crystal, symmetry, system, functional, remark, result
Na0.5Ag0.5NbO3/Sr0.5Pb0.5TiO3 on SrTiO3(001), -, -, an ML model of a dielectric-dependent hybrid + SOC, this method failed a lab check, VBO (Na0.5Ag0.5NbO3 relative to Sr0.5Pb0.5TiO3) -0.4 eV
AcYS3 (10-14) surface, R-3c, -, ML-r²SCAN, -, IP 5.8 eV
Bi2MgRuO6 (0001) surface, R-3, from the bulk band edges, ML-HSE, -, IP 4.5 eV
Y2TiO5, Cmcm, -, ML-DD-r2SCANH with spin-orbit coupling, -, predicted electronic band gap 6.0 eV